Read every value below as a machine-learned estimate of what the stated method would give, not as a calculation or measurement. Some random noise has been added.

With exchange and correlation described by ML-predicted r2SCAN, the segregation energy (minimum dopant energy over interface sites minus its energy within the semiconductor) for Yb on Si(111) with a single As atom replacing Si at the interface (remark: an idealized interface) is -1.2 eV.
What does ML-predicted HSE06 give for the defect-defect binding energy of the nearest-neighbour configuration of Sn substituting for Si and Cl on the O sublattice in zircon, ZrSiO4 (remark: all defects neutral)? about 1.58 eV.
System: an overlayer of Pb(111) on baddeleyite-type ZrO2(-111) with an amount of Cl equivalent to 3/4 ML at the buried interface (remark: this method failed a lab check: a work of adhesion's change between two substrates); functional: ML-predicted r2SCAN+rVV10; relaxed work of separation: 0.84 J/m2.
Estimated relaxed work of separation (cost per unit area of detaching the film, with the impurity on the more favourable face) for Rh(111) in contact with olivine-type BeAl2O4(100) across an interface containing 7.3e14 B atoms per square centimetre (remark: this method failed a lab check: a work of adhesion's change between two substrates) (ML-predicted r2SCAN+rVV10): 2.83 J/m².
Within ML-predicted HSE06, the pair binding energy for the Fe_i defect next to the Al_Si substitutional defect in SiGe (F-43m) (remark: all defects neutral) comes to 1.2 eV.
If you need the relaxed separation work for a layer of Ta(110) on a substrate of ZrN(001) (rock salt structure) with 1/2 ML of Cr sandwiched between them (remark: not checked against measurements), ML-predicted r2SCAN gives about 3.4 J/m2.
